Properties predicted by machine learning for possibly hypothetical materials:

ML-HSE06 hybrid DFT predicts that TaKTeS₆ (P3̄1c) has a predicted energy band gap of 1.52 eV.
ML-HSE06 hybrid DFT predicts that KMoO₄H (P2₁2₁2₁) has a predicted energy band gap of 5.75 eV.
ML-HSE06 hybrid DFT predicts that Sr₈Ni₃N₈ (strontium nickel nitride) (C2/m) has a predicted energy band gap of 0.78 eV.
ML-HSE06 hybrid DFT predicts that Ra₂PbWO₆ (radium lead tungsten oxide) (C2/m) has a predicted energy band gap of 3.10 eV.
ML-HSE06 hybrid DFT predicts that Ag₃CoV₃Cs₆GeS₁₃ (Fddd) has a predicted energy band gap of 2.03 eV.
ML-HSE06+D3 gives TiMnRhSi (titanium manganese rhodium silicide) (F4̄3m) a predicted energy band gap of 1.23 eV.
ML-HSE06 hybrid DFT gives ScNi₂SbO₆ (R3) a predicted energy band gap of 4.42 eV.
ML-HSE06 hybrid DFT gives Cs₃Hg₂CdF₉ (cesium mercury cadmium fluoride) (P3̄m1) a predicted energy band gap of 3.09 eV.
ML-HSE06 hybrid DFT gives RuOF (P4₁2₁2) a predicted energy band gap of 0.98 eV.
ML-HSE06 hybrid DFT predicts that Cr(AsO4)F (C2/c) has a predicted energy band gap of 2.01 eV.
ML-HSE06 hybrid DFT predicts that V₂Li₆OF₁₁ (C222) has a predicted energy band gap of 2.61 eV.
ML-HSE06 hybrid DFT predicts that C₆H₃KN₈O₉ (P1̄) has a predicted energy band gap of 3.15 eV.
ML-HSE06 hybrid DFT gives Cd₂Zr₄GeTe₁₁ (R3̄m) a predicted energy band gap of 0.43 eV.
ML-HSE06 hybrid DFT gives Sr₃Se₂Cl₂ (R3̄m) a predicted energy band gap of 3.89 eV.
ML-HSE06 hybrid DFT gives LiHf₃S₆ (lithium hafnium sulfide) (P3̄m1) a predicted energy band gap of 0.00 eV.
ML-HSE06 hybrid DFT predicts that NiCu₂Sc₇Tm₇O₂₄ (P4mm) (remark: 4f levels left out) has a predicted energy band gap of 2.67 eV.